Estimates, from a fitted model

Columns: ML-estimated band gap [eV]; ML-estimated melting point [K]; ML-estimated bulk modulus [GPa]
Ag2 Br2 Hg1 S1 = 2.24 660 24
SeRu<sub>0.2</sub>Ir<sub>0.8</sub>O<sub>4</sub> = 1.69 935 50
LuTa<sub>0.3</sub>Nb<sub>0.7</sub>O<sub>4</sub> = 4.60 2121 170
Zn<sub>0.96</sub>Ba<sub>0.04</sub>S = 3.54 1786 73
Al0.92In0.08N = 5.14 2417 200
Cl4 O1 S3 = 3.23 252 8
Ag1 As1 S4 Zn1 = 2.11 862 36
SnBi<sub>0.7</sub>In<sub>0.3</sub>FeS<sub>4</sub> = 0.85 1100 45
CuInS<sub>1.67</sub>Te<sub>0.33</sub> = 1.30 1246 62
Cs1 Ho1 O2 = 4.71 2030 90
CrBi<sub>0.9</sub>Pr<sub>0.1</sub>S<sub>3</sub> = 0.68 1285 56
Ca0.05Sr0.95BiS2F = 1.06 1266 54
BaWSiO6 = 3.84 1699 80
CsPr0.08Er0.92S4Si = 3.60 1437 27
Bi1 Cs1 Gd1 Se3 (space group Pnma) = 1.31 1307 29
MgY<sub>1.8</sub>Gd<sub>0.2</sub>Se<sub>4</sub> = 2.57 1715 59